Predictions of a model fitted to DFT for materials that may not exist:

crystal & symmetry & theory & result \\
\hline
Sr₃AlSi & P2₁/m & ML-r2SCAN meta-GGA & interband ε2 at 0.5 eV 17 \\
Ti₃Cu₆Pd₂SeBr₂₃ & I4̄ & ML-r2SCAN+rVV10 shifted to the HSE06 gap & long-wavelength refractive index 2.7 \\